Estimates, from a fitted model

For each compound: ML-estimated band gap E_g [electron volts]; ML-estimated bulk modulus [gigapascals]
Ba(AgTe)2 | 1.48 39.2
RbCl2 (rubidium chloride) | 3.41 12.2
V2LaBiO8 (vanadium lanthanum bismuth oxide) | 2.62 100
Sr2.95Ca0.05BiN | 0.88 49.9
Gd2W3O12 (Pbcn) | 4.62 59
Mg0.5Ni0.5F2 | 6.10 102
La4Ge3Se12 | 1.61 47.2
K2PbCl6 (potassium lead chloride) | 2.96 13.5